Machine-learning estimates, not calculations

Pmmn TaNi3(010) on P-3m1 PtTe2(0001) by ML-estimated r2SCAN+rVV10 => interfacial work of separation 2.3 J/m^2